Surrogate-model predictions

monoclinic ZrO2 (P21/c), Ca_Zr-Te_O pair | surrogate HSE06 | binding energy of the complex formed via Ca_Zr(-2) + Te_O(+2) → Ca_Zr–Te_O(0): 1.68 eV
2H-AlN, Te on the N sublattice adjacent to interstitial Mn | estimated HSE06 | binding energy (Fermi level at mid-gap): -0.08 eV
diamond, As occupying one C site next to the Fe interstitial | estimated HSE06 | binding energy for all-neutral constituents: 2.6 eV
hafnon, HfSiO4, nearest-neighbor pair of a Cu atom at an interstitial site and Ge substituting for Si | surrogate HSE06 | binding energy when E_F lies at the conduction band's bottom: 0.08 eV
rock-salt MgO, Na at a site normally held by Mg and Zn at a site normally held by Mg on neighbouring sites | ML-estimated HSE06 | binding energy of the complex formed via Na_Mg(-1) + Zn_Mg(0) → Na_Mg–Zn_Mg(-1): 0.07 eV
zinc-blende SiC, substitutional Sn on the C sublattice paired with Sn on the C site | ML-HSE06 | pair binding energy at total charge +2: 0.12 eV
cuprite Cu2O, K-on-Cu substitution paired with one H atom in an interstitial position at nearest-neighbour distance | ML-HSE06 | neutral complex dissociation energy: 0.18 eV
cubic Sc2O3, substitutional La on the Sc site neighboring the vanadium interstitial | estimated HSE06 | pair binding energy (positive if bound) for La_Sc^{0} + vanadium_i^{-} + e⁻ → (La_Sc–vanadium_i)^{2-}: 0.53 eV
hexagonal La2O3 (P-3m1), Mo occupying one La site adjacent to Na occupying one La site | ML-HSE06 | binding energy with the Fermi level at the conduction band's bottom: -0.65 eV
β-Ga2O3, zirconium in place of one gallium atom next to a F_i interstitial | surrogate HSE06 | binding energy in the neutral charge state: 3.81 eV
2H-WSe2, complex of an Al_W substitution and a Cu interstitial | ML-HSE06 | E_B (neutral): 1.78 eV
bulk 2H-MoS2, La on Mo's site next to W on Mo's site | ML-estimated HSE06 | equilibrium binding energy at mid-gap: -0.02 eV
zinc-blende ZnS (F-43m), nearest-neighbour pair of Al on the Zn sublattice and P substituting for S | ML-HSE06 | binding energy when E_F lies at the conduction band's bottom: 0.84 eV
rutile TiO2, Be-on-Ti substitution with Na at a site normally held by Ti as its nearest neighbour | estimated HSE06 | binding energy (positive if they attract) (between neutral defects): 1.11 eV
alpha-quartz SiO2 (P3221), P at a site normally held by O and the Si monovacancy side by side | ML-HSE06 | reaction energy gain for P_O(-1) + v_Si(0) → P_O–v_Si(-1): 7.56 eV
polar orthorhombic HfO2, iodine atom occupying an oxygen site next to a V_Hf vacancy | ML-predicted HSE06 | binding energy (positive if they attract) (I_O(+3) + v_Hf(0) → I_O–v_Hf(+3)): 5.5 eV
alpha-SnO (P4/nmm), one C atom in place of a host O atom next to a single Si atom replacing O | estimated HSE06 | binding energy of the neutral pair: 1.2 eV
SiGe, ordered as zinc blende (the real alloy is random), B on Si's site next to Bi on Si's site | ML-predicted HSE06 | association energy for B_Si(-1) + Bi_Si(+1) → B_Si–Bi_Si(0): 0.42 eV
zinc-blende ZnSe (F-43m), Na interstitial next to a Zn atom at an interstitial site | surrogate HSE06 | E_B (neutral): 0.28 eV
zinc-blende GaP, N at an interstitial site in the first coordination shell of As on the P sublattice | ML-HSE06 | energy lowering upon pairing, As_P(0) + N_i(-1) → As_P–N_i(-1): 0.12 eV
tetragonal SrTiO3 (I4/mcm), Mn at an interstitial site paired with the C_O substitutional defect at nearest-neighbour distance | ML-HSE06 | binding energy of the pair in charge state -2: 0.35 eV
crystalline InGaZnO4, with Ga and Zn ordered in rows, one Co atom in an interstitial position immediately neighbouring one Hf atom in place of a host Ga atom | ML-HSE06 | binding energy, neutral complex from neutral partners: -0.25 eV
α-Al2O3 (R-3c), F interstitial directly beside O on the Al sublattice | surrogate HSE06 | charge-neutral pair binding energy: 3.69 eV
β-Si3N4, nearest-neighbour configuration of one Ta atom in place of a host Si atom and O at a site normally held by N | surrogate HSE06 | charge-neutral pair binding energy: 2.18 eV
HfZrO4 (Pc), Zn_Hf substitutional defect immediately neighbouring Ga occupying one Hf site, an ordered alloy | surrogate HSE06 | pair binding energy at total charge -1: 0.73 eV
zinc-blende InP, complex of substitutional arsenic on the indium sublattice and magnesium substituting for indium | estimated HSE06 | binding energy of the +1 complex: 0.6 eV
zinc-blende GaAs, Cd on Ga's site next to a vacancy of Ga | ML-estimated HSE06 | energy released by the reaction Cd_Ga(-1) + v_Ga(-3) → Cd_Ga–v_Ga(-4): -0.78 eV
wurtzite ZnO, Lu on the Zn sublattice paired with the Ag-on-Zn substitution at nearest-neighbour distance | ML-estimated HSE06 | pair binding energy at total charge 0: 0.55 eV
wurtzite GaN, In on Ga's site next to interstitial Fe | ML-estimated HSE06 | binding energy (positive if they attract) (Fermi level at mid-gap): 0.02 eV
zinc-blende CdTe, Ag_Cd-Ni_i pair | ML-predicted HSE06 | energy gain upon Ag_Cd(-1) + Ni_i(+2) → Ag_Cd–Ni_i(+1): 0.77 eV
silicon, interstitial K next to interstitial Si | estimated HSE06 | binding energy (positive if they attract) (between neutral defects): 1.1 eV
bixbyite In2O3 (Ia-3), complex of Ca substituting for In and Ca on the In site | ML-estimated HSE06 | complex binding energy for total charge -2: -0.46 eV